This document contains no calculations or measurements, only machine-learned estimates of what each named method would give. Some random noise has been added.

The ML-estimated r2SCAN data give the impurity-modified work of separation for rock salt-type ZrN(001) covered first with 9.5e14 Ti atoms per square centimetre and then with CuZn(110) (remark: not checked against measurements) as 3.23 J/m².
ML-estimated r2SCAN | Bi at a site normally held by Ge where ZrGe (FeB type) meets Ge(110) (remark: an idealized interface) | segregation energy per atom (most stable interface position minus a position inside the semiconductor) | -1.4 eV
Question: For a single Cr interstitial at the Fe3Si (D03)/SiGe(110) interface (remark: an idealized interface), what is the segregation energy (best interface site versus semiconductor bulk, negative values favour pile-up) in ML-estimated r2SCAN? Answer: -2.65 eV.
At the ML-estimated HSE06 level, the pair binding energy for the nearest-neighbour configuration of one H atom in an interstitial position and the La-on-Ge substitution in Ge (Fd-3m) (remark: all defects neutral) is 1.8 eV.
We consider the F_i defect paired with Cu at an interstitial site at nearest-neighbour distance in hafnon, HfSiO4, for which the ML-estimated HSE06 association energy (energy released on pairing, with all species neutral) is 5.1 eV.
For Si containing the Mo_i defect and Mo at an interstitial site as nearest neighbours, the pair stabilization energy (energy saved by combining two neutral defects into a neutral complex) expected from ML-estimated HSE06 is about 1.0 eV.
The ML-estimated r2SCAN value of the bulk-to-interface segregation energy for interstitial Pt at the Si(001) face beneath a layer of Nb3Rh (remark: an idealized interface) is -1.6 eV.
Turning to the CuAu(101)/tugarinovite-type MoO2(-101) junction incorporating 8.3 Al atoms per square nanometre (remark: this method has passed no lab check, and failed one on pairs that react), the ML-estimated r2SCAN+rVV10 work of separation amounts to about 2.4 J/m2.
